* SrCa₂Lu₄Al₂O₁₂ (#2): ML-r2SCAN electronic contribution to the dielectric constant from r2SCAN 3.69
* BiInO3 (Pna21), Br on O's site: ML-r²SCAN with HSE06 band edges (remark: further charges may be stable) donor level (1+/0) above Ev 3.33 eV